Estimates, from a fitted model

Columns: ML-estimated enthalpy of formation from the elements [eV/atom]; ML-estimated thermal conductivity [W/(m K)]; ML-estimated linear thermal expansion coefficient [×10⁻⁶ K⁻¹]; ML-estimated highest zone-center phonon frequency [cm^-1]; ML-estimated modulus of elasticity [GPa]
YLu, -0.10 13.5 9 136 67
Br1 O1 Tb1, -3.3 3.14 17 493 70
CuI$_2$ (copper(II) iodide), -0.23 1.48 23 184 22.9
As12 Ir4 Pr1, -0.58 4.06 8 292 188
Ga3 Sb5, -0.17 5.2 10 224 73
Be2 Br3 Ca1 Cl4 Rb1, -2.0 0.66 29 610 19.4
Sr1 Y2, 0.00 7.8 15 133 33.7